# Properties predicted by machine learning for materials that may not exist (not calculations)

[ML-r²SCAN+rVV10 with HSE06 band edges] magnesium dititanate (110)/magnesium fluoride (100) stack: barrier height for holes going from the film to the substrate = 2.99 eV
[ML-r²SCAN+rVV10 with HSE06 band edges] Pbcn AlTaO4(010) on I-42d CuInS2(101): barrier height for holes going from the film to the substrate = -2.30 eV
[ML-r²SCAN+rVV10 with HSE06 band edges] hafnium disulfide (0001)/iron diphosphide (001) stack: barrier height for holes going from the film to the substrate = -0.55 eV
[ML-r²SCAN+rVV10 with HSE06 band edges] dicalcium silicate (100)/CaO2H2(0001) stack: barrier height for holes going from the film to the substrate = 0.76 eV